These calculated values have been blurred a little, so none is exact.

With exchange and correlation described by approximate r2SCAN+rVV10 with HSE06 band edges, the valence band lineup (PbTiO3 measured from ZnS) for tetragonal PbTiO3 (100) grown on cubic ZnS (110) is -0.24 eV.
Turning to trigonal CaMg2N2 (0001) grown on cubic SrO (100), the approximate r2SCAN+rVV10 with HSE06 band edges valence band lineup (CaMg2N2 measured from SrO) amounts to 2.0 eV.
With approximate r2SCAN+rVV10 with HSE06 band edges, the valence band lineup (Si3Ge measured from HfSiO4) for tetragonal Si3Ge (112) [diamond structure (110)] grown on zircon-type HfSiO4 (101) is about 2.79 eV.
The predicted valence band lineup (NdN measured from Ba2SnO4) for rock-salt NdN (100) grown on tetragonal Ba2SnO4 (001) (remark: 4f levels left out), using approximate r2SCAN+rVV10 with HSE06 band edges, is about 2.4 eV.
Density functional theory with approximate r2SCAN+rVV10 with HSE06 band edges puts the valence band lineup (K2PtS2 measured from WS2) for Immm K2PtS2(011) on P63/mmc WS2(0001) at about 0.5 eV.
The valence band lineup (Si measured from Li3NbO4) obtained with approximate r2SCAN+rVV10 with HSE06 band edges for cubic Si (100) grown on cation-ordered rock-salt Li3NbO4 (100) is 3.55 eV.
Q: What is the approximate r2SCAN+rVV10 with HSE06 band edges valence band lineup (Sc2Te3 measured from BiOBr) for orthorhombic Sc2Te3 (001) grown on tetragonal BiOBr (001)? A: 3.5 eV.
In the approximate r2SCAN+rVV10 with HSE06 band edges description of rhombohedral BaGeF6 (11-20) grown on hexagonal SrCuAs (0001), the valence band lineup (BaGeF6 measured from SrCuAs) is -7.3 eV.
Approximate r2SCAN+rVV10 with HSE06 band edges predicts the valence band lineup (AlInP2 measured from PbBr2) for tetragonal AlInP2 (112) [zincblende (110)] grown on orthorhombic PbBr2 (100) to be 2.3 eV.
For rhombohedral RbLaS2 (10-11) grown on tetragonal Bi2O2Se (103), the approximate r2SCAN+rVV10 with HSE06 band edges valence band lineup (RbLaS2 measured from Bi2O2Se) is -0.4 eV.
